Estimates for ideal, clean interfaces

[surrogate r2SCAN+rVV10] P63/mmc Mg(10-11) on R-3m KYS2(10-14) (remark: this method failed a lab check: work of separation): work of separation = 0.5 J/m²
[surrogate r2SCAN+rVV10] full-Heusler Co2FeAl(110) deposited on orthorhombic BaAg2(011): work of separation = 1.9 J/m²
[surrogate r2SCAN+rVV10] tetragonal WSi2(101) deposited on orthorhombic SrZnO2(001) (remark: this method failed a lab check: work of separation): work of separation = 1.6 J/m²
[surrogate r2SCAN+rVV10] Sr(001)/V-terminated A15-structured V3Si(001) (remark: this method has passed no lab check, and failed one on pairs that react): work of separation = 1.8 J/m²
[surrogate r2SCAN+rVV10] Pm-3m PrMg(100) on P4/nmm LaSF(101) (remark: this method failed a lab check: work of separation): work of separation = 1.7 J/m²
[surrogate r2SCAN+rVV10] monoclinic Ni3Sn4(100) deposited on cubic CaSe(100) (remark: this method failed a lab check: work of separation): work of separation = 1.2 J/m²
[surrogate r2SCAN+rVV10] hexagonal LiO(11-20) deposited on rhombohedral Sr3P2O8(01-12): work of separation = 1.4 J/m²
[surrogate r2SCAN+rVV10] tetragonal Ti5Se4(110) deposited on cubic Tl2PtCl6(100) (remark: this method failed a lab check: work of separation): work of separation = 0.6 J/m²
[surrogate r2SCAN+rVV10] rock-salt ThGe(100) deposited on TiO2(100) (P42/mnm) (remark: this method failed a lab check: work of separation): work of separation = 1.1 J/m²
[surrogate r2SCAN+rVV10] body-centered cubic K(111) deposited on hexagonal Nb2GaC(0001): work of separation = 0.9 J/m²
[surrogate r2SCAN+rVV10] P-6m2 NbN(10-10) on F-43m AlSb(111)B (remark: this method failed a lab check: work of separation): work of separation = 0.9 J/m²
[surrogate r2SCAN+rVV10] P6/mmm ScB2(11-20) on P63/mmc C(0001): work of separation = 0.7 J/m²
[surrogate r2SCAN+rVV10] Cu3Au-type NbIr3(100) deposited on cubic Laves phase ZrW2(100): work of separation = 6.3 J/m²
[surrogate r2SCAN+rVV10] hexagonal Ru(10-10) deposited on tetragonal AgAlSe2(110) (remark: this method failed a lab check: work of separation): work of separation = 2.2 J/m²
[surrogate r2SCAN+rVV10] I4/mmm Mn2Au(110) on Pm-3m FeNi3(100): work of separation = 3.9 J/m²
[surrogate r2SCAN+rVV10] cubic Ca(111) deposited on tetragonal CuAl2(101): work of separation = 1.9 J/m²
[surrogate r2SCAN+rVV10] CuPd(110)/Ti-terminated 211 MAX-structured Ti2SnC(0001) (remark: this method has passed no lab check, and failed one on pairs that react): work of separation = 4.6 J/m²
[surrogate r2SCAN+rVV10] Fm-3m LiF(100) on Fd-3m ZnAl2O4(110): work of separation = 0.7 J/m²
[surrogate r2SCAN+rVV10] monoclinic MoO2(10-1) deposited on orthorhombic GdScO3(110) (remark: this method failed a lab check: work of separation): work of separation = 1.4 J/m²
[surrogate r2SCAN+rVV10] orthorhombic Cr3C2(001) deposited on rhombohedral LiPb(11-20): work of separation = 2.1 J/m²
[surrogate r2SCAN+rVV10] Li(110)/ruthenium diboride-structured RuB2(210) (remark: this method has passed no lab check, and failed one on pairs that react): work of separation = 2.7 J/m²
[surrogate r2SCAN+rVV10] L21 Co2FeSi(100) deposited on orthorhombic Bi2TeO6(010) (remark: this method failed a lab check: work of separation): work of separation = 3.7 J/m²
[surrogate r2SCAN+rVV10] face-centered cubic Pb(100) deposited on hexagonal Na3Sb(10-10) (remark: this method failed a lab check: work of separation): work of separation = 0.4 J/m²
[surrogate r2SCAN+rVV10] Fm-3m Al(110) on Pnma PrScO3(101) (remark: this method failed a lab check: work of separation): work of separation = 1.7 J/m²